{"compound": "Ca0.5Pb0.5HfO3/KTa0.25Nb0.75O3 on PbHf0.5Ge0.5O3(001)", "method": "an ML model of a dielectric-dependent hybrid+SOC", "remark": "this method failed a lab check", "band offset CBM(KTa0.25Nb0.75O3) − CBM(Ca0.5Pb0.5HfO3) [eV]": -2.36}
{"compound": "BaZrO3/BaSn0.5Ge0.5O3 grown on SrTiO3(001)", "method": "an ML model of a dielectric-dependent hybrid+SOC", "remark": "this method failed a lab check", "band offset CBM(BaSn0.5Ge0.5O3) − CBM(BaZrO3) [eV]": -3.01}
{"compound": "β-Al0.25Ga1.75O3/β-Ga2O3 grown on β-Al0.75Ga1.25O3(001)", "method": "an ML model of a dielectric-dependent hybrid+SOC", "remark": "this method failed a lab check", "band offset CBM(β-Ga2O3) − CBM(β-Al0.25Ga1.75O3) [eV]": -0.20}
{"compound": "β-AlGaO3/β-Al1.5In0.25Ga0.25O3 grown on β-Al1.25In0.25Ga0.5O3(−201)", "method": "an ML model of a dielectric-dependent hybrid+SOC", "remark": "this method failed a lab check", "band offset CBM(β-Al1.5In0.25Ga0.25O3) − CBM(β-AlGaO3) [eV]": 0.17}
{"compound": "KTa0.5Sb0.5O3/Ca0.5Pb0.5SnO3 grown on Ba0.5Pb0.5Zr0.5Ti0.5O3(001)", "method": "an ML model of a dielectric-dependent hybrid+SOC", "remark": "this method failed a lab check", "band offset CBM(Ca0.5Pb0.5SnO3) − CBM(KTa0.5Sb0.5O3) [eV]": -0.58}
{"compound": "β-Al1.25Ga0.75O3/β-In0.25Ga1.75O3 grown on β-Al1.25Ga0.75O3(001)", "method": "an ML model of a dielectric-dependent hybrid+SOC", "remark": "this method failed a lab check", "band offset CBM(β-In0.25Ga1.75O3) − CBM(β-Al1.25Ga0.75O3) [eV]": -1.47}
{"compound": "LaInO3/KNb0.75Sb0.25O3 grown on PrScO3(001)", "method": "an ML model of a dielectric-dependent hybrid+SOC", "remark": "this method failed a lab check", "band offset CBM(KNb0.75Sb0.25O3) − CBM(LaInO3) [eV]": -2.06}
{"compound": "La0.5Bi0.5Ga0.5In0.5O3/SrZr0.25Ti0.75O3 grown on KTaO3(001)", "method": "an ML model of a dielectric-dependent hybrid+SOC", "remark": "this method failed a lab check", "band offset CBM(SrZr0.25Ti0.75O3) − CBM(La0.5Bi0.5Ga0.5In0.5O3) [eV]": -1.01}
{"compound": "La0.5Bi0.5ScO3/K0.5Ag0.5TaO3 grown on SrTiO3(001)", "method": "an ML model of a dielectric-dependent hybrid+SOC", "remark": "this method failed a lab check", "band offset CBM(K0.5Ag0.5TaO3) − CBM(La0.5Bi0.5ScO3) [eV]": -0.98}
{"compound": "PbTiO3/Ca0.5Pb0.5SnO3 grown on Sr0.5Pb0.5HfO3(001)", "method": "an ML model of a dielectric-dependent hybrid+SOC", "remark": "this method failed a lab check", "band offset CBM(Ca0.5Pb0.5SnO3) − CBM(PbTiO3) [eV]": 0.47}
{"compound": "BiLuO3/LaScO3 grown on PrScO3(001)", "method": "an ML model of a dielectric-dependent hybrid+SOC", "remark": "this method failed a lab check", "band offset CBM(LaScO3) − CBM(BiLuO3) [eV]": 1.57}
{"compound": "SrZr0.25Ti0.75O3/AgNbO3 grown on SrHf0.25Sn0.75O3(001)", "method": "an ML model of a dielectric-dependent hybrid+SOC", "remark": "this method failed a lab check", "band offset CBM(AgNbO3) − CBM(SrZr0.25Ti0.75O3) [eV]": -0.65}
{"compound": "BiGaO3/YInO3 grown on LaAlO3(001)", "method": "an ML model of a dielectric-dependent hybrid+SOC", "remark": "this method failed a lab check", "band offset CBM(YInO3) − CBM(BiGaO3) [eV]": 0.82}
{"compound": "BiAl0.75Sc0.25O3/LaAl0.25Sc0.75O3 grown on AgTaO3(001)", "method": "an ML model of a dielectric-dependent hybrid+SOC", "remark": "this method failed a lab check", "band offset CBM(LaAl0.25Sc0.75O3) − CBM(BiAl0.75Sc0.25O3) [eV]": 2.45}
{"compound": "β-Al0.75In0.5Ga0.75O3/β-Al0.25In0.25Ga1.5O3 grown on β-Ga2O3(001)", "method": "an ML model of a dielectric-dependent hybrid+SOC", "remark": "this method failed a lab check", "band offset CBM(β-Al0.25In0.25Ga1.5O3) − CBM(β-Al0.75In0.5Ga0.75O3) [eV]": -0.03}
{"compound": "La0.5Y0.5ScO3/PbTiO3 grown on LaLuO3(001)", "method": "an ML model of a dielectric-dependent hybrid+SOC", "remark": "this method failed a lab check", "band offset CBM(PbTiO3) − CBM(La0.5Y0.5ScO3) [eV]": -2.73}
{"compound": "PbZr0.5Ti0.5O3/BaTi0.25Ge0.75O3 grown on BaTi0.25Ge0.75O3(001)", "method": "an ML model of a dielectric-dependent hybrid+SOC", "remark": "this method failed a lab check", "band offset CBM(BaTi0.25Ge0.75O3) − CBM(PbZr0.5Ti0.5O3) [eV]": -0.84}
{"compound": "PbSnO3/Ba0.5Sr0.5Hf0.25Ti0.75O3 grown on SrZr0.25Hf0.75O3(001)", "method": "an ML model of a dielectric-dependent hybrid+SOC", "remark": "this method failed a lab check", "band offset CBM(Ba0.5Sr0.5Hf0.25Ti0.75O3) − CBM(PbSnO3) [eV]": 0.01}
{"compound": "YScO3/Ba0.5Pb0.5TiO3 grown on SrSnO3(001)", "method": "an ML model of a dielectric-dependent hybrid+SOC", "remark": "this method failed a lab check", "band offset CBM(Ba0.5Pb0.5TiO3) − CBM(YScO3) [eV]": -3.10}
{"compound": "SrHf0.75Sn0.25O3/LaSc0.75Lu0.25O3 grown on SrTiO3(001)", "method": "an ML model of a dielectric-dependent hybrid+SOC", "remark": "this method failed a lab check", "band offset CBM(LaSc0.75Lu0.25O3) − CBM(SrHf0.75Sn0.25O3) [eV]": 0.22}
{"compound": "AgTaO3/SrHf0.75Sn0.25O3 grown on SrZrO3(001)", "method": "an ML model of a dielectric-dependent hybrid+SOC", "remark": "this method failed a lab check", "band offset CBM(SrHf0.75Sn0.25O3) − CBM(AgTaO3) [eV]": 2.36}
{"compound": "LaLuO3/LaSc0.75Y0.25O3 on LaAl0.75Sc0.25O3(001)", "method": "an ML model of a dielectric-dependent hybrid+SOC", "remark": "this method failed a lab check", "band offset CBM(LaSc0.75Y0.25O3) − CBM(LaLuO3) [eV]": -0.52}
{"compound": "β-Al0.25In0.25Ga1.5O3/β-Al0.5Ga1.5O3 grown on β-Al0.25Ga1.75O3(001)", "method": "an ML model of a dielectric-dependent hybrid+SOC", "remark": "this method failed a lab check", "band offset CBM(β-Al0.5Ga1.5O3) − CBM(β-Al0.25In0.25Ga1.5O3) [eV]": 0.40}
{"compound": "AgNbO3/PbHf0.25Ge0.75O3 grown on LaGaO3(001)", "method": "an ML model of a dielectric-dependent hybrid+SOC", "remark": "this method failed a lab check", "band offset CBM(PbHf0.25Ge0.75O3) − CBM(AgNbO3) [eV]": 0.89}